Estimates, from a fitted model

The standard ML-estimated direct gap of HfSi3BrN5 is 4.3 eV.